Surrogate-model predictions

Formula	Method	Remark	Work of separation W_sep [J m-2]
cubic Ge(110) with an orthorhombic V3B4(001) overlayer	ML-predicted r²SCAN+rVV10	this method failed a lab check: work of separation	3.79
cubic SrHg(100) with a cubic Al(111) overlayer	ML-predicted r²SCAN+rVV10	-	1.49
tetragonal ZrO2(100) with a tetragonal Cu2WS4(001) overlayer	ML-predicted r²SCAN+rVV10	-	0.4
I4/mmm Pt2Si(100) on P42/mnm CrO2(110)	ML-predicted r²SCAN+rVV10	-	1.38
tetragonal TiGa3(001) with a cubic FeCo(110) overlayer	ML-predicted r²SCAN+rVV10	-	4.13
P213 CoSi(110) on Pm-3m NbIr3(110)	ML-predicted r²SCAN+rVV10	-	4.7
tetragonal BiOI(001) with a cubic AlSb(100) overlayer	ML-predicted r²SCAN+rVV10	-	0.26
C2/c Ta2O5(100) on R-3 ZnPtF6(01-12)	ML-predicted r²SCAN+rVV10	-	0.82